Surrogate-model predictions

Within surrogate r²SCAN+rVV10, tetragonal Nb5Se4(110) covered by hexagonal beryllium(0001) is found to have a work of separation of 1.4 J/m². Within surrogate r²SCAN+rVV10, tetragonal germanium dioxide (110) covered by hexagonal tantalum diboride (10-11) (remark: this method failed a lab check: work of separation) is found to have a work of separation of 1.2 J/m². CoAl(110) on YVO4(100) (zircon structure) was studied in surrogate r²SCAN+rVV10 (remark: this method failed a lab check: a work of adhesion's change between two substrates), where its work of separation equals 1 J/m². Within surrogate r²SCAN+rVV10, cubic zinc selenide (111)B covered by orthorhombic Pd3Te2(110) (remark: this method failed a lab check: work of separation) is found to have a work of separation of 1.1 J/m². orthorhombic Zn2PN3(100) covered by tetragonal Ba2ZrO4(110) was studied in surrogate r²SCAN+rVV10, where its work of separation equals 0.9 J/m². sodium(110) on Hf-terminated orthorhombic perovskite-structured strontium hafnate (010) was studied in surrogate r²SCAN+rVV10 (remark: this method failed a lab check: a work of adhesion's change between two substrates), where its work of separation equals 0.7 J/m². hexagonal molybdenum phosphide (10-11) covered by orthorhombic nickel monoboride (010) was studied in surrogate r²SCAN+rVV10, where its work of separation equals 3.4 J/m². Within surrogate r²SCAN+rVV10, nickel(001) on tantalum nitride (10−10) (tungsten carbide type) (remark: this method has passed no lab check, and failed one on pairs that react) is found to have a work of separation of 3.1 J/m². Within surrogate r²SCAN+rVV10, cubic V3Sb(110) covered by cubic YNi2(100) is found to have a work of separation of 4.3 J/m². cubic gold(111) covered by tetragonal Zr3Te(101) was studied in surrogate r²SCAN+rVV10, where its work of separation equals 2.9 J/m². Within surrogate r²SCAN+rVV10, cubic tantalum(111) covered by tetragonal cobalt distannide (110) is found to have a work of separation of 4 J/m². Within surrogate r²SCAN+rVV10, cubic niobium carbide (100) covered by cubic Co2MnSi(110) is found to have a work of separation of 2.7 J/m². sodium(110) on alumina(11−20) (corundum type) was studied in surrogate r²SCAN+rVV10 (remark: this method failed a lab check: a work of adhesion's change between two substrates), where its work of separation equals 0.9 J/m². Pm-3m HoRh(110) on Fm-3m Rb2PtCl6(110) was studied in surrogate r²SCAN+rVV10 (remark: this method failed a lab check: work of separation), where its work of separation equals 1.8 J/m². hexagonal vanadium aluminum carbide (10-10) covered by orthorhombic Cu2SnTe3(010) was studied in surrogate r²SCAN+rVV10, where its work of separation equals 1.1 J/m². cubic neodymium monotelluride (100) covered by hexagonal zirconium monotelluride (11-20) was studied in surrogate r²SCAN+rVV10, where its work of separation equals 1 J/m². tetragonal diplatinum silicide (101) covered by cubic thorium(100) was studied in surrogate r²SCAN+rVV10, where its work of separation equals 3.7 J/m². Within surrogate r²SCAN+rVV10, cubic trivanadium silicide (110) covered by tetragonal Ta3B2(100) is found to have a work of separation of 5.5 J/m². cubic xenon(111) covered by orthorhombic YCuS2(101) was studied in surrogate r²SCAN+rVV10, where its work of separation equals 0.2 J/m². Within surrogate r²SCAN+rVV10, P-62m Pd2Si(0001) on P-3m1 HfS2(0001) (remark: this method failed a lab check: work of separation) is found to have a work of separation of 1 J/m². orthorhombic IrGe(101) covered by cubic YAg(110) was studied in surrogate r²SCAN+rVV10, where its work of separation equals 3.1 J/m². Within surrogate r²SCAN+rVV10, P63/mmc MnBi(10-10) on I41/amd TiO2(101) (remark: this method failed a lab check: work of separation) is found to have a work of separation of 0.4 J/m². tetragonal titanium trialuminide (101) covered by cubic HoTl(111) was studied in surrogate r²SCAN+rVV10, where its work of separation equals 2.6 J/m². Pm-3m ScAl3(100) on C2/m AlNbO4(001) was studied in surrogate r²SCAN+rVV10 (remark: this method failed a lab check: work of separation), where its work of separation equals 0.9 J/m².